Machine-learning estimates, not calculations

surrogate HSE06 hybrid DFT gives the Mo-P pair (Mo_C–P_Si) in 4H-silicon carbide an Eb for (Mo_C–P_Si)⁰ from Mo_C⁻ + P_Si⁺ (energy released on pairing) of 1.5 eV. ML-HSE06 hybrid DFT gives the vacancy-Ga pair (V_N–Ga_i) in wurtzite gallium nitride an Eb for (V_N–Ga_i)⁺ from V_N⁰ + Ga_i⁺ (energy released on pairing) of 2.79 eV. ML-predicted HSE06 hybrid DFT gives the La-Hf pair (La_Hf–Hf_i) in ferroelectric orthorhombic hafnium oxide an Eb for Fermi level at the conduction band minimum (energy released on pairing) of 0.12 eV. ML-HSE06 hybrid DFT predicts that the Be-Ti pair (Be_B–Ti_B) in h-boron nitride has an Eb for (Be_B–Ti_B)⁺ from Be_B⁰ + Ti_B⁺ (energy released on pairing) of 0.73 eV. ML-predicted HSE06 hybrid DFT gives the S-Li pair (S_O–Li_i) in α-alumina [R-3c, rhombohedral] an Eb for neutral pair from neutral constituents (energy released on pairing) of 0.31 eV. ML-predicted HSE06 hybrid DFT predicts that the Sb-Cr pair (Sb_Si–Cr_i) in silicon-I has an Eb for (Sb_Si–Cr_i)²⁺ from Sb_Si⁺ + Cr_i⁺ (energy released on pairing) of -0.36 eV. ML-estimated HSE06 hybrid DFT predicts that the Ga-Se pair (Ga_Si–Se_O) in alpha-quartz silica [P3221, trigonal] has an Eb for Fermi level in the middle of the gap (energy released on pairing) of 0.52 eV. estimated HSE06 hybrid DFT predicts that the Be-Ca pair (Be_In–Ca_In) in c-indium oxide has an Eb for (Be_In–Ca_In)⁻ from Be_In⁰ + Ca_In⁻ (energy released on pairing) of 0.44 eV.